Ba2NpF2 (I4/mmm) was studied in ML-r²SCAN+rVV10, from the Fermi surface, where its mean plasma frequency equals 2.00 eV.
InSiTe3 (P-31m) was studied in ML-hybrid DFT (HSE06), where its electronic permittivity equals 10.2.
Ba4MgO5 (#166) was studied in ML-r²SCAN+rVV10, where its shear modulus equals 36.1 GPa.
Within ML-DFT (r2SCAN), a-Hf0.91Al0.09O0.801N0.769 (remark: a learned potential made the glass) is found to have a static dielectric constant of 23.8.
Within ML-r²SCAN+rVV10 with HSE06 band edges, Li on Cu's site in Ba2LaCu5S6 (C2/m) (remark: further charges may be stable) is found to have a transition level above valence band (0/-1) of 1.56 eV.
Within ML-DFT (r2SCAN), dilute-limit Au incorporation in vanadium (V) (#213) is found to have a heat of solution from its element of -0.69 eV.
Within ML-r²SCAN+rVV10, KGaGeCl6 (#163) is found to have a hole mass of 17.2 m_e.
Within ML-hybrid DFT (HSE06), BaPd5Ge3 (#63) is found to have an estimated band gap of 0.00 eV.
Within ML-DFT (r2SCAN), Ti8C3O3Br (#166) is found to have a plasma frequency of 2.64 eV.
Sc2Ti3Al20O39 (#2) was studied in ML-hybrid DFT (HSE06), where its estimated band gap equals 4.58 eV.
The Ba–Sn antisite pair in yavapaiite-type BaSn(PO4)2 (charge: 0) was studied in ML-DFT (r2SCAN), where its energy to exchange two nearby atoms equals 6.69 eV.
Within ML-hybrid DFT (HSE06), nitrogen on the selenium site (N_Se) in BiRhSe (#198) (remark: further charges may be stable) is found to have a transition level above valence band (0/-1) of 0.55 eV.
NaCoAs (#129) was studied in ML-DFT-PBEsol, where its estimated band gap equals 0.00 eV.
K2LaF5 (#62) was studied in ML-DFT (r2SCAN), where its electronic permittivity equals 2.21.
amorphous Bi56Pb25Al19 oxide was studied in ML-r²SCAN+rVV10 (remark: a learned potential made the glass), where its Young's modulus equals 40.1 GPa.
amorphous Ca35B33Al32 oxide was studied in ML-r²SCAN with HSE06's shift (remark: a learned potential made the glass; this method failed a lab check), where its estimated Tauc gap equals 6.15 eV.
Within ML-r²SCAN+rVV10 with HSE06 band edges, the orthorhombic FeP2 (010)/cubic BaSe (100) interface is found to have a valence offset (film less substrate) of 0.16 eV.
Within ML-hybrid DFT (HSE06), a gallium-site vacancy (V_Ga) in GaBN2 (#6) (remark: further charges may be stable) is found to have a transition level above valence band (0/-1) of 1.35 eV.
Within ML-HSE06 + spin-orbit coupling, an AlxGa1−xAs (x = 0.125)/Al0.4375Ga0.5625As0.625P0.375 heterostructure grown on GaAs(001) (remark: this method failed a lab check) is found to have an electron barrier from the first layer into the second of 0.13 eV.
Sc4SbTe2S (#10) was studied in ML-r²SCAN+rVV10, where its plasma frequency equals 3.04 eV.
cesium hexafluoroplatinate(IV) (Cs2PtF6) (#164) was studied in ML-hybrid DFT (HSE06), where its electronic permittivity equals 2.37.
TaAl3 on Si(111), with segregated Sb was studied in ML-r²SCAN with HSE06 band edges (remark: this method failed a lab check), where its electron barrier equals 0.39 eV.
Within ML-DFT (r2SCAN), Pr4ScRh6Al6 (#25) is found to have a shear modulus of 34.4 GPa.
Rh (111) deposited on ZrO2 (001) (tetragonal zirconia type) was studied in ML-r²SCAN+rVV10 with HSE06 band edges, where its electron barrier equals 1.78 eV.